Approximate values from a learned model for known or invented materials (not calculations)

crystal & space group & method & r2SCAN electronic dielectric constant \\
\hline
monoclinic O10 Sb1 Ta1 V2 & P2$_1$/c, No. 14 & ML-r2SCAN & 4.22 \\